PtGaF6 [P-1]
functional: ML-r2SCAN+rVV10
estimated bandgap energy: 1.44 eV